Estimates, from a fitted model

ML-estimated band gap [eV]
PdRe2Se6 (C2/m, #12): 0.59
Na4Zr3Se15: 1.71
Sn0.3Ge0.7Se: 1.00
In0.75Ga0.25N: 1.29
Co2Ag3CS6N8: 2.26
Mg4NaAs3: 1.54
Fe2NiTiO6: 1.84
CrCa2BaO6: 2.02
BaZnGeTe4 (Ama2): 1.17
Cu0.1Tl1.9S5: 1.63
Sr2B6H4O13: 6.71
Ce3AsSe5Br2: 1.74
AsZn2YO6: 4.23
CoO7Sb2W: 2.32
Yb2MgCdS5: 2.55
Ge0.69Ca0.31Se: 1.49